Output of a DFT surrogate:

1. VMnRhZn (space group Pmmm): ML-r²SCAN Poisson ratio 0.295
2. orthorhombic Lu2TiO5 (space group Amm2, #38): ML-r2SCAN, of the electrons alone, at long wavelengths birefringence 0.050
3. tetragonal TiPt3Ir2Al2 (space group P-4m2, #115): ML-r²SCAN rms Fermi velocity 4.96 ×10⁵ m/s
4. Te3Cu2P4 (space group C2/m): ML-r²SCAN states at the Fermi level 0.250 per eV per atom
5. LiBa4MnWTeO12 (space group P3m1): ML-r2SCAN+U lead of parallel spins over the best other order -4 meV per magnetic atom
6. orthorhombic Ca2ZnAs2 (space group Cmc2_1, #36): ML-r2SCAN+rVV10 hole density of states mass 0.62 m_e
7. monoclinic CsK7Mg4Pd8O24 (space group C2/m, #12): ML-r²SCAN electron density of states mass 6.3 m_e
8. orthorhombic Hf2Co3Cu4 (space group Fmmm, #69): ML-r²SCAN permittivity at 633 nm (ε1) -2.9